Machine-learning estimates, not calculations

* cubic NbC(100) deposited on α-ThSiO4(110): surrogate r²SCAN+rVV10 (remark: this method failed a lab check: work of separation) work of separation 1.05 J/m²